W3Sn/hafnium oxide gate stack; ML-r2SCAN meta-GGA (remark: a learned potential made the glass); rigid work of separation: 0.74 J/m^2
Sr3Ni/alumina gate stack; ML-r2SCAN meta-GGA (remark: a learned potential made the glass); rigid work of separation: 2.30 J/m^2
BaTl/hafnium oxide gate stack, interfacial oxygen 2 nm⁻²; ML-r2SCAN meta-GGA (remark: a learned potential made the glass); rigid work of separation: 2.45 J/m^2
crystalline Pd3Ti/hafnium oxide gate stack; ML-r2SCAN meta-GGA (remark: a learned potential made the glass); rigid work of separation: 2.91 J/m^2
crystalline MgIr on amorphous HfSiO4; ML-r2SCAN meta-GGA (remark: a learned potential made the glass); rigid work of separation: 2.38 J/m^2
largely disordered W3La/zirconia gate stack; ML-r2SCAN meta-GGA (remark: a learned potential made the glass); rigid work of separation: 3.90 J/m^2
TcRh/silica gate stack; ML-r2SCAN meta-GGA (remark: a learned potential made the glass); rigid work of separation: 0.83 J/m^2
crystalline Ta3HfN4/zirconia gate stack, interfacial oxygen 2 nm⁻²; ML-r2SCAN meta-GGA (remark: a learned potential made the glass); rigid work of separation: 3.38 J/m^2
ruthenium aluminide/silica gate stack; ML-r2SCAN meta-GGA (remark: a learned potential made the glass); rigid work of separation: 0.96 J/m^2
Ba3Hf/zirconia gate stack; ML-r2SCAN meta-GGA (remark: a learned potential made the glass); rigid work of separation: 3.09 J/m^2
SnZr on amorphous SiO2; ML-r2SCAN meta-GGA (remark: a learned potential made the glass); rigid work of separation: 0.40 J/m^2
Zr3Pt/zirconia gate stack; ML-r2SCAN meta-GGA (remark: a learned potential made the glass); rigid work of separation: 4.01 J/m^2
La3W/hafnium oxide gate stack; ML-r2SCAN meta-GGA (remark: a learned potential made the glass); rigid work of separation: 2.95 J/m^2
MoLa/hafnium oxide gate stack; ML-r2SCAN meta-GGA (remark: a learned potential made the glass); rigid work of separation: 2.82 J/m^2
Tl3W/hafnium oxide gate stack, interfacial oxygen 7 nm⁻²; ML-r2SCAN meta-GGA (remark: a learned potential made the glass); rigid work of separation: 2.29 J/m^2
crystalline WTaN2/hafnium silicate gate stack, interfacial oxygen 2 nm⁻²; ML-r2SCAN meta-GGA (remark: a learned potential made the glass); rigid work of separation: 1.01 J/m^2